{"formula": "ZnAl4As4S", "sg": "R3m, rhombohedral", "case": "(11-20) face, from the bulk band edges", "xc": "ML-HSE06", "ionisation energy [eV]": 5.73}
{"formula": "alpha-Mg3Sb2", "case": "substitutional Mn on the Sb site (Mn(Sb)), at the chemical potential limit most favorable to the defect", "xc": "ML-r²SCAN+rVV10 with HSE06 band edges", "remark": "further charges may be stable", "midgap formation energy [eV]": 1.21}
{"formula": "ZrV2O6", "sg": "Pca21, orthorhombic", "case": "evaluated at temperature T = 300 K", "xc": "ML-r²SCAN+U", "κ_lat without phonon-isotope scattering [W/mK]": 5.3}
{"formula": "K2PaPd3S2", "sg": "P-3m1, trigonal", "xc": "ML-HSE06", "predicted energy gap [eV]": 0.00}
{"formula": "BaCoGe", "sg": "Cmme, orthorhombic", "xc": "ML-r²SCAN+rVV10", "predicted energy gap [eV]": 0.00}
{"formula": "melt-quenched amorphous Ge–Si–S (19 at.% Ge, 9 at.% Si and 72 at.% S)", "xc": "an ML model of a learned potential", "specific mass [g/cm3]": 2.06}
{"formula": "AuRh4", "sg": "I4/m, tetragonal", "case": "Rh diffusion via vacancies, path: the easiest", "xc": "ML-r²SCAN on a learned potential's paths", "E_mig [eV]": 1.53}
{"formula": "film of Pd5In3 on CdSe(000-1)", "xc": "ML-r²SCAN with HSE06 band edges", "remark": "this method failed a lab check", "n-type barrier height [eV]": 0.09}
{"formula": "melt-quenched amorphous Ge–Se–S (13 at.% Ge, 69 at.% Se and 18 at.% S)", "xc": "ML-r²SCAN+D3", "remark": "a learned potential made the glass", "predicted E_gap (excl. tail states) [eV]": 1.82}
{"formula": "Ni3As3P4", "sg": "Immm, orthorhombic", "xc": "ML-r2SCAN", "incompressibility [GPa]": 129}
{"formula": "TiSn3O8", "sg": "Immm, orthorhombic", "case": "substitutional vanadium on the Sn site", "xc": "ML-r²SCAN with HSE06 band edges", "remark": "further charges may be stable", "donor level (+1/0) above Ev [eV]": 1.75}
{"formula": "crystalline Hf3ZrN4/a-ZrO2 interface", "xc": "ML-r2SCAN", "remark": "a learned potential made the glass; this method failed a lab check", "effective work function [eV]": 3.46}
{"formula": "CrNBr3 bilayer", "xc": "ML-r²SCAN+rVV10", "remark": "this method failed a lab check", "W_sep [J/m^2]": 0.185}
{"formula": "EuNiGe", "sg": "P21/c, monoclinic", "xc": "ML-r2SCAN", "predicted energy gap [eV]": 0.00}
{"formula": "In4Pd15Pt10Au", "sg": "R-3m, rhombohedral", "xc": "ML-r2SCAN", "incompressibility [GPa]": 197}
{"formula": "SiGe (Ge fraction 0.9375)/ZnSeTe (Te fraction 0.1875) heterojunction, pseudomorphic on GaAs(001)", "xc": "ML-HSE06 + SOC", "remark": "this method failed a lab check", "CBM of ZnSe0.8125Te0.1875 relative to Si0.0625Ge0.9375 [eV]": 0.11}